{"formula": "SnCa2SrO", "sg": "#123", "xc": "ML-r2SCAN", "estimated band gap [eV]": 0.0}
{"formula": "AuNaSb", "sg": "#216", "xc": "ML-r2SCAN, quasi-harmonic to first order", "mean linear thermal expansion at 300 K by r2SCAN [10⁻⁶/K]": 22}
{"formula": "stack of two VRbP2Se6 monolayers", "xc": "ML-r2SCAN+rVV10", "remark": "this method failed a lab check", "work of separation [J/m²]": 0.24}
{"formula": "Bi3Ga5O12", "sg": "Ia-3d", "case": "Ga and Bi on each other's sites, charge: 0", "xc": "ML-r2SCAN", "energy to exchange two nearby atoms [eV]": 2.5}